Machine-learning estimates, not calculations

formula  symmetry  case  theory  remark  result
2H-WSe2  P63/mmc  interstitial Cu atom with Mn at a site normally held by W as its nearest neighbour  surrogate HSE06  shallow levels aren't counted  +2/+1 level relative to the VBM 0.1 eV
3C-SiC  F-43m  Ge replacing a Si atom next to a C vacancy  ML-predicted HSE06  shallow levels aren't counted  position of the +2/+1 level above the VBM 1.7 eV
BN  F-43m  Mo_B-V_N pair  ML-HSE06  shallow levels aren't counted  -1/-2 ionization level above the VBM 5.22 eV
magnesium monoxide  No. 225  vanadium interstitial defect complexed with an aluminum-for-magnesium substitution  surrogate HSE06  shallow levels aren't counted  charge-state transition level (0/-) referenced to the VBM 6.51 eV